Estimated by a model fitted to DFT

Substitutional Zn on the Ca sublattice beside Mo at a Ca site in fluorite CaF2 was studied in ML-HSE06, where its binding energy associated with Mo_Ca(+2) + Zn_Ca(+1) → Mo_Ca–Zn_Ca(+3) equals -0.4 eV.